Machine-learning estimates, not calculations

Task: estimate the surrogate r²SCAN+rVV10 result for Nb3Pt (110) [Pm-3n]/ZnS (100) [F-43m] (remark: this method failed a lab check: work of separation).
Answer: work of separation per unit area 2.8 J m⁻²

Q: What does surrogate r²SCAN+rVV10 give for HfRu (110) [Pm-3m]/CuInSe2 (110) [I-42d] (remark: this method failed a lab check: work of separation)?
A: The work of separation per unit area is 2.3 J m⁻².

Task: estimate the surrogate r²SCAN+rVV10 result for NbRh3 (100) [Pm-3m]/Bi2GeTe4 (0001) [R-3m] (remark: this method failed a lab check: work of separation).
Answer: work of separation per unit area 2.3 J m⁻²

Q: What does surrogate r²SCAN+rVV10 give for Ac2O3 (0001) [P-3m1]/Cs2Se3 (110) [Cmc21]?
A: The work of separation per unit area is 0.9 J m⁻².

Q: What does surrogate r²SCAN+rVV10 give for MgAg (110) [Pm-3m]/Fe3O4 (110) [Fd-3m]?
A: The work of separation per unit area is 1.6 J m⁻².

Task: estimate the surrogate r²SCAN+rVV10 result for BaAg2 (011) [Imma]/LaTaO4 (001) [P21/c] (remark: this method failed a lab check: work of separation).
Answer: work of separation per unit area 1.1 J m⁻²

Task: estimate the surrogate r²SCAN+rVV10 result for ZrAl3 (101) [I4/mmm]/Hf3Al3C5 (0001) [P63/mmc].
Answer: work of separation per unit area 2.6 J m⁻²

Q: What does surrogate r²SCAN+rVV10 give for Ba2PbO4 (001) [I4/mmm]/Sb2Se3 (100) [Pnma]?
A: The work of separation per unit area is 0.5 J m⁻².

Task: estimate the surrogate r²SCAN+rVV10 result for V2C (110) [Pbcn]/Mo3Ga (100) [Pm-3n].
Answer: work of separation per unit area 5.2 J m⁻²

Task: estimate the surrogate r²SCAN+rVV10 result for SrMg (110) [Pm-3m]/Ca3WO6 (10-1) [P21/c] (remark: this method failed a lab check: work of separation).
Answer: work of separation per unit area 1.8 J m⁻²

Task: estimate the surrogate r²SCAN+rVV10 result for Fm-3m VN(100) on Pm-3n V3Sn(111).
Answer: work of separation per unit area 3.2 J m⁻²

Task: estimate the surrogate r²SCAN+rVV10 result for RuO2 (110) [P42/mnm]/Y2C (0001) [R-3m].
Answer: work of separation per unit area 4.8 J m⁻²

Q: What does surrogate r²SCAN+rVV10 give for Co (110) [Fm-3m]/Lu2Sn2O7 (110) [Fd-3m] (remark: this method failed a lab check: work of separation)?
A: The work of separation per unit area is 1.4 J m⁻².

Q: What does surrogate r²SCAN+rVV10 give for LiCl (100) [Fm-3m]/HfGeO4 (001) [I41/a]?
A: The work of separation per unit area is 0.9 J m⁻².

Q: What does surrogate r²SCAN+rVV10 give for Pm-3m ScAl3(100) on Fd-3m TiW(100) [bcc (100)]?
A: The work of separation per unit area is 3.2 J m⁻².

Q: What does surrogate r²SCAN+rVV10 give for BaAg2 (011) [Imma]/Ar (110) [Fm-3m] (remark: this method failed a lab check: work of separation)?
A: The work of separation per unit area is 0.1 J m⁻².